Estimates, from a fitted model

The ML-estimated highest phonon frequency of Cs$_2$NaYF$_{5.7}$H$_{0.3}$ is close to 606 cm-1.
Parameter used for MnRe2NiPbO11 — ML-estimated highest zone-centre phonon frequency: 27.8 THz